ML estimates for real and hypothetical materials (not calculations)

We ran ML-DFT-r2SCAN on Sr3MgSn2 [Ibam] and found that its estimated volume deformation potential of the band gap a_V is 1.74 eV.
When Mg₁₄CoScO₁₆ [Pmmm] is calculated with ML-r2SCAN+U, the estimated volume deformation potential of the band gap a_V is -3.01 eV.
We ran ML-DFT-r2SCAN on SrPtSeO6 [P312] and found that its estimated volume deformation potential of the band gap a_V is -2.66 eV.
We ran ML-r2SCAN+rVV10 on LaMn₃PRhS₁₁ [P1̄] and found that its estimated volume deformation potential of the band gap a_V is 0.84 eV.
When Hg2CdO2(TeO4) [P-1] is calculated with ML-DFT-r2SCAN, the estimated volume deformation potential of the band gap a_V is -0.54 eV.
When PbYTlS₃ [R3̄m] is calculated with ML-DFT-r2SCAN, the estimated volume deformation potential of the band gap a_V is 2.71 eV.
We ran ML-r2SCAN+U on PdW(AsO₄)₂ [C2/m] and found that its estimated volume deformation potential of the band gap a_V is 1.39 eV.
We ran ML-DFT-r2SCAN on Ba₁₆ZrSn₇O₃₂ [Pm] and found that its estimated volume deformation potential of the band gap a_V is -5.61 eV.
We ran ML-DFT-r2SCAN on Ba₃Ni₃(TeO₆)(PO₄)₂ [I2₁2₁2₁] and found that its estimated volume deformation potential of the band gap a_V is -0.52 eV.
We ran ML-DFT-r2SCAN on Na₂PdPt₃Cl₁₂F₆ [P1̄] and found that its estimated volume deformation potential of the band gap a_V is 0.52 eV.
We ran ML-r2SCAN+U on AuNi₂F₆ [P4₂/mnm] and found that its estimated volume deformation potential of the band gap a_V is 0.03 eV.
When Ag₃TaTe₂S₂ [Cmm2] is calculated with ML-r2SCAN+rVV10, the estimated volume deformation potential of the band gap a_V is 0.69 eV.